Estimates, from a fitted model

ML-estimated longitudinal sound velocity [Rh2AlSi] = 6.5 km/s

Nb$_4$GeSb$_2$? ML-estimated longitudinal sound velocity v_L is 5.2 km s⁻¹.